Rough figures, taken from calculations and perturbed at random

Task: estimate the approximate HSE06 result for Sr on Hf's site next to Ta on Hf's site in HfO2 in Pca21 (remark: some electrons of Sr_Hf–Ta_Hf(-4) may be the host's own).
Answer: binding energy (positive if they attract) (Sr_Hf(-2) + Ta_Hf(-2) → Sr_Hf–Ta_Hf(-4)) -0.54 eV

Q: What does approximate HSE06 give for interstitial H next to interstitial H in zinc-blende InP in F-43m?
A: The binding energy (positive if they attract) (between neutral defects) is 1.65 eV.

Task: estimate the approximate HSE06 result for Ga on Si's site next to Te on Si's site in diamond cubic Si in Fd-3m.
Answer: binding energy (positive if they attract) (Ga_Si(-1) + Te_Si(+1) → Ga_Si–Te_Si(0)) 1.14 eV

Task: estimate the approximate HSE06 result for Al on Zn's site next to interstitial O in InGaZnO4 in P2/m (an ordered alloy).
Answer: binding energy (positive if they attract) (between neutral defects) 0.68 eV

Q: What does approximate HSE06 give for the La–vacancy complex (La$_{Zr}$–V$_{O}$) in HfZrO$_{4}$ (HZO) in Pc (an ordered alloy) (remark: the host may rearrange around La_Zr(+2))?
A: The binding energy (positive if they attract) (Fermi level at the host's own trapped hole's level) is 0.53 eV.

Q: What does approximate HSE06 give for the vacancy–vacancy complex (V$_{O}$–V$_{Y}$) in bixbyite yttrium oxide?
A: The binding energy (positive if they attract) (Fermi level at mid-gap) is 3.16 eV.

Task: estimate the approximate HSE06 result for Be on Al's site next to C on N's site in wurtzite AlN in P63mc.
Answer: binding energy (positive if they attract) (Be_Al(-1) + C_N(0) → Be_Al–C_N(-1)) 0.57 eV

Q: What does approximate HSE06 give for the F–Zr complex (F$_{O}$–Zr$_{Si}$) in α-quartz silica in P3$_{2}$21?
A: The binding energy (positive if they attract) (F_O(-1) + Zr_Si(0) → F_O–Zr_Si(-1)) is 0.95 eV.